Wherever a method is named below, the value is a machine-learned estimate of what it would give, not a calculation or measurement. Some random noise has been added.

Modelling a substitutional Na atom adjacent to S occupying one C site in diamond with ML-HSE06, one finds that the complex binding energy (sum of the two neutral formation energies minus that of the neutral pair) is about 5.6 eV.
According to ML-HSE06, the neutral-state binding energy for a vacant Mg site and an extra O atom between lattice sites on neighbouring sites in rock-salt MgO equals 1.9 eV.
Evaluating the pairing energy (isolated neutral defects minus neutral pair, positive if bound) for a single N interstitial as a nearest neighbour of Au occupying one Ti site in rutile TiO2 with ML-HSE06 gives about 1.5 eV.
With exchange and correlation described by ML-HSE06, the pair binding energy (energy of the isolated neutral defects minus that of the neutral pair) for a single Ag interstitial paired with the As_La substitutional defect at nearest-neighbour distance in rhombohedral LaAlO3 is 3.8 eV.
When the nearest-neighbour pair of one Ag atom in place of a host Zn atom and C occupying one Zn site in wurtzite ZnO is treated with ML-HSE06, the pairing energy (isolated neutral defects minus neutral pair, positive if bound) is 3.01 eV.
We report the ML-HSE06 pair binding energy (energy of the isolated neutral defects minus that of the neutral pair) for a single N vacancy in the first coordination shell of a single Mn atom replacing B in bulk hexagonal BN as 3.18 eV.
In ML-HSE06, the pair stabilization energy (energy saved by combining two neutral defects into a neutral complex) associated with the Pd_i defect as a nearest neighbour of Sb at a site normally held by O in Al2O3 (C2/m) is 4.1 eV.
Going by ML-HSE06, the pair binding energy for the nearest-neighbour pair of the F adatom and Al substituting for Mo in monolayer MoSe2 (remark: all defects neutral) should be about 1.7 eV.
Checked the ML-HSE06 pair binding strength (energy by which the neutral pair lies below its separate neutral constituents) for vanadium substituting for Be with an interstitial Ta atom as its nearest neighbour in BeO and got 0.6 eV.
What does ML-HSE06 give for the binding energy (cost of moving the two defects far apart, all species neutral) of the W-on-Ca substitution adjacent to interstitial Li in fluorite CaF2? about 0.8 eV.
According to ML-HSE06, the pair binding energy (energy of the isolated neutral defects minus that of the neutral pair) for rutile GeO2 with an extra Ru atom between lattice sites sitting right next to the Si-on-O substitution equals 3.3 eV.
